ML-r2SCAN predicts that Ba<sub>2</sub>In<sub>2</sub>Sr (P6<sub>3</sub>/mmc) has a plasma frequency of 1.89 eV. ML-r2SCAN+rVV10 predicts that a (0001)-oriented surface of LaO<sub>12</sub>Re<sub>3</sub> (P6<sub>3</sub>/m) has a surface energy of 0.23 J/m2. ML-r2SCAN+rVV10 with HSE06 band edges gives P63/mmc AgAlO2(10-10) on Fm-3m NaBr(100) a valence offset (film less substrate) of 0.43 eV. ML-HSE06 gives vanadium substituting for Mg in Hg<sub>2</sub>MgSe<sub>3</sub> (Imm2) (remark: further charges may be stable) a transition level above valence band (0/-1) of 1.52 eV. ML-r2SCAN+rVV10 predicts that cubic SiGe(110) covered by monoclinic HfSe<sub>3</sub>(001) (remark: this method failed a lab check) has a work of separation of 0.67 J/m². ML-r2SCAN with HSE06's shift gives amorphous B82Lu18 oxide (remark: a learned potential made the glass; this method failed a lab check) a predicted Tauc gap of 6.98 eV. ML-r2SCAN predicts that KAgTiF6 (No. 146) has a mean electron effective mass of 29 m_e. ML-HSE06 gives K2ZnF4 (Cmce) a predicted band gap of 6.82 eV. ML-r2SCAN+rVV10 gives Ir(111) in contact with Nb<sub>2</sub>O<sub>5</sub>(111) (B-type pentoxide structure) (remark: this method failed a lab check) a work of separation of 1.20 J/m². ML-r2SCAN gives CFeNb<sub>2</sub> (R-3m) a phonon-limited resistivity at 300 K of 58 μΩ cm. ML-r2SCAN+rVV10 predicts that a (100)-oriented surface of Ga<sub>2</sub>O<sub>8</sub>PV (I4mm) has a surface energy of 0.78 J/m2. ML-HSE06 gives Ba<sub>7</sub>Cu<sub>4</sub>HgIr<sub>4</sub>O<sub>24</sub> (P2) an electronic permittivity of 6.50. ML-r2SCAN predicts that a (110)-oriented surface of Cr<sub>7</sub>Mo<sub>7</sub>Nb<sub>6</sub> (C2/m) has a surface energy of 2.88 J/m2. ML-r2SCAN predicts that argentous fluoride (Pm-3m) (remark: without LO-TO splitting) has a highest zone-center phonon frequency of 165 cm-1. ML-r2SCAN+rVV10 predicts that the (101) surface of ThTi3O8 (C222) has an ionization energy of 6.98 eV. ML-r2SCAN+rVV10 predicts that BeBr<sub>12</sub>Sn<sub>2</sub>Zr<sub>4</sub> (P-1) has a predicted band gap of 0.90 eV. ML-r2SCAN predicts that SrZnGa2Ca (Imm2) has a plasma frequency of 4.21 eV. ML-r2SCAN gives YFe6Zn6 (Immm) a plasma frequency of 3.58 eV. ML-r2SCAN with HSE06 band edges gives HfCo on Si(001) (remark: this method failed a lab check) an electron barrier of 0.33 eV. ML-HSE06 predicts that CaLaAuSeS2 (Cmcm) has a predicted band gap of 2.30 eV. ML-r2SCAN+rVV10 predicts that Ca<sub>2</sub>CdP<sub>2</sub> (Cm) has a bulk modulus of 55 GPa. an ML model of the study of a defect (r2SCAN, against HSE06's band edges) predicts that Sb on Te's site in Cu2ZnSiTe3S (Cm) (remark: further charges may be stable) has a defect's formation energy in mid-gap, under the growth that favours it of 0.82 eV. ML-r2SCAN predicts that NaAgIn2S4 (C2/c) has an electronic permittivity of 6.25. ML-r2SCAN with HSE06 band edges predicts that O vacancy in Zn3O2Te (Cmc21) (in the growth that favours it most) (remark: further charges may be stable) has a formation energy with Fermi level in mid gap of 0.87 eV.